Surrogate-model predictions

1. rutile IrO₂(100) on a rhombohedral TiNb₃O₆(101̄1) substrate: estimated r²SCAN+rVV10 (remark: this method failed a lab check: work of separation) work of separation 1.92 J/m²